# A fitted model's guesses for known or invented materials

Calculations on amorphous Al₀.₆₇Sr₀.₃₃O₁.₃₄ with ML-r2SCAN+rVV10 (remark: a learned potential made the glass) yield a formation energy of -3.26 eV/atom.
With ML-r2SCAN+rVV10, we obtain for amorphous hafnium boron oxynitride (Hf₀.₈₇B₀.₁₃O₁.₇₆₆N₀.₁₁₃) (remark: a learned potential made the glass) a formation energy of -3.47 eV/atom.
With ML-r2SCAN+rVV10, we obtain for amorphous Ge₀.₅₆Te₀.₂₁S₀.₁₉Se₀.₀₄ (remark: a learned potential made the glass) a formation energy of -0.01 eV/atom.
With ML-r2SCAN+rVV10, we obtain for amorphous Nb79Sc16Hf5 oxide (remark: a learned potential made the glass) a formation energy of -3.03 eV/atom.
With ML-r2SCAN+rVV10, we obtain for amorphous Ge₀.₅₃Se₀.₂₄In₀.₂₃ (remark: a learned potential made the glass) a formation energy of -0.10 eV/atom.
Calculations on amorphous Sb₀.₅₅S₀.₂₁Te₀.₁₇Si₀.₀₇ with ML-r2SCAN+rVV10 (remark: a learned potential made the glass) yield a formation energy of -0.07 eV/atom.
With ML-r2SCAN+rVV10, we obtain for amorphous Nb₀.₅₉As₀.₄₁ (remark: a learned potential made the glass) a formation energy of -0.48 eV/atom.
With ML-r2SCAN+rVV10, we obtain for amorphous Ta₀.₄₆La₀.₂₆Ti₀.₁₈Bi₀.₁O₂.₀₅ (remark: a learned potential made the glass) a formation energy of -3.19 eV/atom.